Surrogate-model predictions

With ML-predicted r2SCAN+rVV10, we obtain for Pmmn Cu3Sn(001) on Pnma SrNbO3(010) a work of separation of 1.3 J m-2.
With ML-predicted r2SCAN+rVV10, we obtain for TiN(001) on InTaO4(−111) (wolframite structure) (remark: this method failed a lab check: a work of adhesion's change between two substrates) a work of separation of 1.5 J m-2.
Calculations on R-3m Ba3P2O8(0001) on C2/m NiPS3(001) with ML-predicted r2SCAN+rVV10 yield a work of separation of 0.4 J m-2.
With ML-predicted r2SCAN+rVV10, we obtain for P6/mmm MgB2(10-11) on F-43m YNiSb(100) (remark: this method failed a lab check: work of separation) a work of separation of 2.1 J m-2.